Surrogate-model predictions

We ran estimated HSE06 on an O–Li defect pair (O$_{\mathrm{i}}$–Li$_{\mathrm{i}}$) in monoclinic HfO$_2$ and found that its binding energy E$_b$ ((Li$_{\mathrm{i}}$-O$_{\mathrm{i}}$)$^{1-}$ formed from Li$_{\mathrm{i}}^{1+}$ + O$_{\mathrm{i}}^{2-}$, energy cost of separating the pair) is 0.98 eV.